Approximate values from a learned model.

BiSc5Sb4 (space group Immm, #71), (011)-oriented surface by ML-RPBE -> E_surf 0.54 J m⁻²
NaNdS2 (space group R-3m), (10-14) surface by ML-r2SCAN+rVV10 (remark: 4f levels left out) -> ionization energy 5.26 eV
amorphous Si21.5La8.5Mg7.1O62.9 by ML-r2SCAN with HSE06's shift (remark: a learned potential made the glass; this method failed a lab check) -> predicted Tauc band gap 6.58 eV
ScLiBaS3 (space group Cmcm, #63), at T = 300 K by ML-DFT (r2SCAN) -> kL (no isotope scattering) 3.21 W m⁻¹ K⁻¹
SrO (strontium oxide) (space group Fm-3m, #225), V_O migration, ion charge: -2, path: the easiest by ML-HSE06 on a learned potential's paths -> Em 1.59 eV
germanium(110) covered by TiIr by ML-DFT (r2SCAN) -> interfacial energy per unit area (γ_int) 0.64 J m⁻²
praseodymium bromide (11-20) grown on Zr3GeO8(103) by ML-r2SCAN+rVV10 (remark: this method failed a lab check) -> interfacial work of separation 0.57 J m⁻²
amorphous Zn0.5Nb0.5O1.27N0.32 on 4H-SiC by ML-r2SCAN with hybrid band edges (remark: a learned potential made the glass; this method failed a lab check) -> barrier height for electrons going from the semiconductor to the insulator -0.45 eV
SnP3 on Si(110), with segregated Ba by ML-r2SCAN with HSE06 band edges (remark: this method failed a lab check) -> Schottky barrier height for electrons 0.32 eV
amorphous GaSe (atomic ratio Ga:Se = 36:64) by ML-r2SCAN with HSE06's shift (remark: a learned potential made the glass; this method failed a lab check) -> predicted Tauc band gap 1.72 eV
NiGa9Mn4Y3 (space group Pmma, #51) by ML-DFT (r2SCAN) -> bulk modulus 85 GPa
LaLi6As3 (space group P31m, #157), (11-22)-oriented surface by ML-r2SCAN+rVV10 -> E_surf 0.76 J m⁻²
cobalt disilicide (110)/single-layer antimony telluride by ML-r2SCAN+rVV10 -> unrelaxed work of separation W_sep 1.19 J m⁻²
PtAlZr (space group P63/mmc, #194) by ML-DFT (r2SCAN) -> shear modulus G 58 GPa
Lu13Y3B2 (space group P6/mmm, #191), interchange of one B atom and one Lu atom, charge: 0 by ML-DFT (r2SCAN) -> formation energy of a close antisite pair 3.88 eV
Cu2SiO3 (space group C2/c, #15), (31-4)-oriented surface by ML-DFT (r2SCAN) -> ionization energy 5.37 eV
W2SrBaO8 (space group I-4m2, #119) by ML-DFT (r2SCAN) -> clamped-ion dielectric permittivity ε(∞) 2.87
TiPb2O6 (space group Pbcn, #60), interchange of one Ti atom and one Pb atom, charge: 0 by ML-DFT (r2SCAN) -> formation energy of a close antisite pair 0.24 eV
In2MgSiN4 (space group Pmn21, #31), (110)-oriented surface by an ML model of the study of adsorption in HSE06 (starting from r2SCAN's structures) -> hybrid-DFT (HSE06) adsorption energy for *O 1.92 eV
AgLiSiTe3 (space group Cc, #9) by ML-r2SCAN and r2SCAN+rVV10 -> clamped-ion dielectric permittivity ε(∞) 7.84
Zn2PtHf (space group Cmcm, #63) by ML-DFT (r2SCAN) -> free-carrier plasma frequency 4.35 eV
Lu2Cs3I9 (space group R-3c, #167) by ML-r2SCAN+rVV10 -> hole effective mass mh* 1.22 mₑ
GaAsSb (Sb fraction 0.625)/In0.5Al0.1875Ga0.3125P heterojunction, coherently strained to (001)-oriented In0.25Al0.75As by ML-HSE06 + SOC (remark: this method failed a lab check) -> barrier height for electrons going from the first layer to the second layer 0.06 eV
copper(111) on top of lithium niobate-type lithium niobate (11−20) by ML-r2SCAN+rVV10 (remark: this method failed a lab check) -> interfacial work of separation 0.87 J m⁻²
amorphous B–Al–Sr–O–N (26.1 at.% B, 10.2 at.% Al, 8 at.% Sr, 42.4 at.% O and 13.4 at.% N) by ML-r2SCAN with HSE06's shift (remark: a learned potential made the glass; this method failed a lab check) -> predicted Tauc band gap 5.29 eV
Cu5Fe10Ga6Ti9 (space group I-4, #82) by ML-DFT (r2SCAN) -> predicted bandgap 0.00 eV
amorphous Ti24.1Ge6.1Y3.7O66 by ML-r2SCAN+rVV10 (remark: a learned potential made the glass) -> energy of formation from the elements -3.08 eV atom⁻¹
Sn2Pd8S (space group Immm, #71) by ML-DFT (r2SCAN) -> formation energy from the elements -0.40 eV atom⁻¹
interface between amorphous AlO1.29N0.14 and silicon by ML-r2SCAN with hybrid band edges (remark: a learned potential made the glass; this method failed a lab check) -> barrier height for electrons going from the semiconductor to the insulator 1.41 eV
Nb5N12 (space group R-3m, #166) by ML-DFT (r2SCAN) -> bulk resistivity at room temperature 111 uOhm cm
In0.1875Ga0.8125As0.6875Sb0.3125/Zn0.1875Cd0.3125Mg0.5Se heterojunction, coherently strained to (001)-oriented InP by ML-HSE06 + SOC (remark: this method failed a lab check) -> barrier height for electrons going from the first layer to the second layer 0.31 eV
Ba3RaO4 (space group Pm-3m, #221), neutral oxygen monovacancy, at the O-rich extreme by ML-DFT (r2SCAN) -> formation enthalpy 5.76 eV